Estimated by a model fitted to DFT

ML-estimated r2SCAN predicts that migration of the Zr interstitial in Sc<sub>2</sub>O<sub>3</sub> in Ia-3 (bixbyite, q=+4) has a migration barrier of 2.29 eV.